Machine-learning estimates, not calculations

Task: estimate the estimated HSE result for a nickel–nitrogen defect pair (Ni$_{Hf}$–N$_{i}$) in o-HfO$_{2}$ (space group Pca2$_{1}$) (remark: shallow levels aren't counted).
Answer: (-/3-) thermodynamic transition level above the valence band edge 3.21 eV

Task: estimate the surrogate HSE result for V$_{C}$-mediated Au$_{C}$ diffusion in 3C-SiC (-1 charge state).
Answer: migration barrier 4.89 eV

Task: estimate the ML-HSE result for an arsenic–scandium defect pair (As$_{Al}$–Sc$_{Al}$) in corundum (Al$_{2}$O$_{3}$) (remark: shallow levels aren't counted).
Answer: (2+/0) thermodynamic transition level above the valence band edge 3.81 eV